Predictions of a model fitted to DFT (not first-principles results).

## Rh₄Cr₂VLi₂F₁₅ (space group #2)
ML-hybrid DFT (HSE06) results
predicted smallest direct band-gap energy Eg,dir: 1.73 eV

## V₂CaRa₂B₆O₁₇ (space group #121)
ML-hybrid DFT (HSE06) results
predicted smallest direct band-gap energy Eg,dir: 4.74 eV

## Au₁₀MgSe₁₀S₆ (space group #166)
ML-hybrid DFT (HSE06) results
predicted smallest direct band-gap energy Eg,dir: 1.17 eV

## CrS₂H (space group #62)
ML-r2SCANh results
predicted smallest direct band-gap energy Eg,dir: 2.09 eV

## PbCs₂F₄ (space group #139)
ML-DFT (r2SCAN) results
predicted smallest direct band-gap energy Eg,dir: 3.79 eV

## WSnTiO₇ (space group #9)
ML-GW (G0W0@r2SCAN) results
predicted smallest direct band-gap energy Eg,dir: 3.76 eV

## Rb₂Te₃ (space group #71)
ML-hybrid DFT (HSE06) results
predicted smallest direct band-gap energy Eg,dir: 1.34 eV

## Na3GaF6 (space group Pna21)
ML-DFT (r2SCAN) results
predicted smallest direct band-gap energy Eg,dir: 7.22 eV

## HfAl₂MgO₆ (space group #26)
ML-DFT (r2SCAN) results
predicted smallest direct band-gap energy Eg,dir: 5.71 eV

## CdBeSiO4 (space group Pnma)
ML-hybrid DFT (HSE06) results
predicted smallest direct band-gap energy Eg,dir: 4.95 eV

## NaAgTeO4 (space group P-1)
ML-r2SCAN+rVV10 results
predicted smallest direct band-gap energy Eg,dir: 0.93 eV

## Gd₁₁Sc₅O₂₄ (space group #1)
ML-hybrid DFT (HSE06) results
predicted smallest direct band-gap energy Eg,dir: 5.37 eV